Estimated by a model fitted to DFT

anatase (TiO2), Cu-Na pair (Cu(Ti)–Na(Ti)) / ML-DFT-HSE06 / pairing energy (Cu(Ti) (q = -2) + Na(Ti) (q = -3) -> (Cu(Ti)-Na(Ti)) (q = -5), positive = bound): -0.27 eV
monoclinic HfO2 (P21/c), Al on Hf's site next to interstitial Fe / surrogate DFT-HSE06 / pairing energy (Al(Hf) (q = -1) + Fe(i) (q = 0) -> (Al(Hf)-Fe(i)) (q = -1), positive = bound): 0.66 eV
quartz (SiO2) (P3_221), Be-Nb pair (Be(Si)–Nb(Si)) / estimated DFT-HSE06 / pairing energy (EF at midgap, positive = bound): 2.72 eV
AlN, Cd-Mn pair (Cd(Al)–Mn(Al)) / estimated DFT-HSE06 / pairing energy (EF at the CBM, positive = bound): -0.51 eV
HfZrO4 (Pc), Ba on Zr's site next to P on Hf's site, an ordered alloy / surrogate DFT-HSE06 / pairing energy (Ba(Zr) (q = -2) + P(Hf) (q = 0) -> (Ba(Zr)-P(Hf)) (q = -2), positive = bound): 0.82 eV
GaAs, Na-Li pair (Na(Ga)–Li(i)) / surrogate DFT-HSE06 / pairing energy (Na(Ga) (q = -2) + Li(i) (q = +1) -> (Na(Ga)-Li(i)) (q = -1), positive = bound): 0.83 eV
4H-SiC, Ga-Na pair (Ga(Si)–Na(i)) / ML-DFT-HSE06 / pairing energy (EF at the CBM, positive = bound): 0.67 eV
cubic In2O3, Hf-W pair (Hf(In)–W(In)) / ML-DFT-HSE06 / pairing energy (Hf(In) (q = +1) + W(In) (q = +3) + e⁻ -> (Hf(In)-W(In)) (q = +3), positive = bound): -0.53 eV
CdTe, O-Ti pair (O(Te)–Ti(Cd)) / ML-DFT-HSE06 / pairing energy (O(Te) (q = 0) + Ti(Cd) (q = +2) -> (O(Te)-Ti(Cd)) (q = +2), positive = bound): 0.08 eV
monoclinic ZrO2 (P2_1/c), Ga-Na pair (Ga(Zr)–Na(i)) / estimated DFT-HSE06 / pairing energy (Ga(Zr) (q = -1) + Na(i) (q = -1) -> (Ga(Zr)-Na(i)) (q = -2), positive = bound): 0.77 eV
Ge, substitutional vanadium impurity adjacent to interstitial Co / surrogate DFT-HSE06 / pairing energy (EF at the CBM, positive = bound): 0.72 eV
C-type Y2O3, Hf-Se pair (Hf(Y)–Se(O)) / ML-DFT-HSE06 / pairing energy (Hf(Y) (q = -1) + Se(O) (q = 0) -> (Hf(Y)-Se(O)) (q = -1), positive = bound): 0.79 eV
cubic diamond (C), O-C pair (O(C)–C(i)) / ML-predicted DFT-HSE06 / pairing energy (neutral pair from neutral constituents, positive = bound): 5.34 eV
beta-Ga2O3 (C2/m), Cl-Te pair (Cl(O)–Te(O)) / surrogate DFT-HSE06 / pairing energy (Cl(O) (q = +1) + Te(O) (q = +2) -> (Cl(O)-Te(O)) (q = +3), positive = bound): -0.29 eV
Si, P-H pair (P(Si)–H(i)) / ML-DFT-HSE06 / pairing energy (EF at the VBM, positive = bound): -0.48 eV
rutile SnO2 (P42/mnm), Ga on Sn's site next to Na on Sn's site / surrogate DFT-HSE06 / pairing energy (Ga(Sn) (q = 0) + Na(Sn) (q = +1) -> (Ga(Sn)-Na(Sn)) (q = +1), positive = bound): 1.27 eV
hexagonal La2O3 (P-3m1), Hf on La's site next to Mg on La's site / ML-DFT-HSE06 / pairing energy (Hf(La) (q = +1) + Mg(La) (q = 0) -> (Hf(La)-Mg(La)) (q = +1), positive = bound): 0.29 eV
GaN, Hf-F pair (Hf(Ga)–F(i)) / surrogate DFT-HSE06 / pairing energy (neutral pair from neutral constituents, positive = bound): 3.55 eV
hexagonal BN, Be-La pair (Be(B)–La(B)) / ML-DFT-HSE06 / pairing energy (EF at the VBM, positive = bound): 1.84 eV
fluorite CeO2, Al-H pair (Al(Ce)–H(i)) / estimated DFT-HSE06 / pairing energy (Al(Ce) (q = -1) + H(i) (q = +1) -> (Al(Ce)-H(i)) (q = 0), positive = bound): 0.9 eV
Cu2O (Pn-3m), Cd on Cu's site next to Cd on Cu's site / estimated DFT-HSE06 / pairing energy (neutral pair from neutral constituents, positive = bound): 0.55 eV
sapphire (Al2O3), Be-Fe pair (Be(Al)–Fe(i)) / ML-DFT-HSE06 / pairing energy (neutral pair from neutral constituents, positive = bound): 4.89 eV
HfSiO4 (I41/amd), Te on O's site next to interstitial Fe / ML-predicted DFT-HSE06 / pairing energy (Te(O) (q = 0) + Fe(i) (q = +1) -> (Te(O)-Fe(i)) (q = +1), positive = bound): 0.62 eV
α-SnO, Cu-Nb pair (Cu(Sn)–Nb(Sn)) / surrogate DFT-HSE06 / pairing energy (Cu(Sn) (q = -1) + Nb(Sn) (q = +1) -> (Cu(Sn)-Nb(Sn)) (q = 0), positive = bound): 0.37 eV